A fitted model's guesses for known or invented materials:

Sn2SiS4 (space group P21/c), S on Si's site by ML-HSE (remark: further charges may be stable) -> (0/−1) thermodynamic transition level above the valence band edge 1.08 eV
RaThCuAuS4 (space group #58), N-for-S substitution (N_S) by ML-HSE (remark: further charges may be stable) -> (0/−1) thermodynamic transition level above the valence band edge 0.43 eV